Rough figures, taken from calculations and perturbed at random

| formula | space group | case | method | remark | result |
|---|---|---|---|---|---|
| bixbyite indium(III) oxide | Ia-3 | titanium incorporated on the indium sublattice neighboring gallium incorporated on the indium sublattice (Ti$_\text{In}$–Ga$_\text{In}$) | approximate HSE06 | - | binding energy (positive if they attract) (Fermi level at the host's own trapped hole's level) -0.28 eV |
| alpha-aluminum oxide | - | chlorine incorporated on the oxygen sublattice neighboring carbon incorporated on the oxygen sublattice (Cl$_\text{O}$–C$_\text{O}$) | approximate HSE06 | - | binding energy (positive if they attract) (C_O(-1) + Cl_O(+1) → C_O–Cl_O(0)) 1.17 eV |
| zinc-blende GaAs | F-43m | O on As's site next to Si on As's site | approximate HSE06 | - | binding energy (positive if they attract) (Fermi level at mid-gap) 0.46 eV |
| monoclinic HfO2 | P21/c | In on Hf's site next to Sn on Hf's site | approximate HSE06 | - | binding energy (positive if they attract) (In_Hf(0) + Sn_Hf(0) → In_Hf–Sn_Hf(0)) 0.1 eV |
| zinc-blende Si$_{0.5}$Ge$_{0.5}$ | F-43m | silicon vacancy neighboring boron incorporated on the germanium sublattice (V$_\text{Si}$–B$_\text{Ge}$), an ordered alloy | approximate HSE06 | - | binding energy (positive if they attract) (B_Ge(-1) + v_Si(+1) + h⁺ → B_Ge–v_Si(+1)) 0.64 eV |
| alpha-quartz SiO2 | P3221 | S on O's site next to interstitial F | approximate HSE06 | S_O–F_i(+3) can rearrange into a lower defect; S_O–F_i(+3) may not be converged; the host may rearrange around S_O–F_i(+3); S_O(+2) may not be converged; the host may rearrange around S_O(+2); F_i(+1) can rearrange into a lower defect; F_i can rearrange into a lower defect | binding energy (positive if they attract) (S_O(+2) + F_i(+1) → S_O–F_i(+3)) 2.05 eV |
| zinc-blende InP | F-43m | S on P's site next to Zn on In's site | approximate HSE06 | - | binding energy (positive if they attract) (Fermi level at mid-gap) 0.63 eV |
| monoclinic gallium(III) oxide | - | tin incorporated on the gallium sublattice neighboring calcium incorporated on the gallium sublattice (Sn$_\text{Ga}$–Ca$_\text{Ga}$) | approximate HSE06 | - | binding energy (positive if they attract) (between neutral defects) 3.82 eV |
| wurtzite zinc(II) oxide | - | hydrogen in an interstitial position neighboring nitrogen incorporated on the oxygen sublattice (H$_\text{i}$–N$_\text{O}$) | approximate HSE06 | N_O–H_i(+4) may not be converged; the host may rearrange around N_O(+3) | binding energy (positive if they attract) (N_O(+3) + H_i(+1) → N_O–H_i(+4)) -0.71 eV |
| monoclinic zirconium dioxide | P2$_{1}$/c | strontium incorporated on the zirconium sublattice neighboring strontium incorporated on the zirconium sublattice (Sr$_\text{Zr}$–Sr$_\text{Zr}$) | approximate HSE06 | the host may rearrange around Sr_Zr–Sr_Zr(0); the host may rearrange around Sr_Zr(+2) | binding energy (positive if they attract) (Fermi level at the host's own trapped hole's level) 1.05 eV |
| 4H-SiC | P63mc | N on C's site next to a vacancy of Si | approximate HSE06 | N_C–v_Si can rearrange into a lower defect; v_Si(-4) may not be converged; v_Si can rearrange into a lower defect | binding energy (positive if they attract) (N_C(+1) + v_Si(-4) → N_C–v_Si(-3)) 3.4 eV |
| 2H-tungsten disulphide | - | nitrogen incorporated on the sulfur sublattice neighboring carbon incorporated on the sulfur sublattice (N$_\text{S}$–C$_\text{S}$) | approximate HSE06 | - | binding energy (positive if they attract) (C_S(0) + N_S(-1) → C_S–N_S(-1)) 0.6 eV |
| zinc-blende ZnS | - | sodium incorporated on the zinc sublattice neighboring sodium incorporated on the zinc sublattice (Na$_\text{Zn}$–Na$_\text{Zn}$) | approximate HSE06 | - | binding energy (positive if they attract) (Fermi level at mid-gap) -0.47 eV |
| wurtzite aluminum nitride | - | yttrium incorporated on the aluminum sublattice neighboring yttrium incorporated on the aluminum sublattice (Y$_\text{Al}$–Y$_\text{Al}$) | approximate HSE06 | - | binding energy (positive if they attract) (between neutral defects) 0.03 eV |
| zinc-blende ZnSe | F-43m | Li on Zn's site next to N on Se's site | approximate HSE06 | - | binding energy (positive if they attract) (Fermi level at mid-gap) -0.47 eV |
| InGaZnO$_{4}$ (IGZO) | P2/m | zinc vacancy neighboring antisite gallium on the zinc sublattice (V$_\text{Zn}$–Ga$_\text{Zn}$), an ordered alloy | approximate HSE06 | - | binding energy (positive if they attract) (Fermi level at mid-gap) 0.73 eV |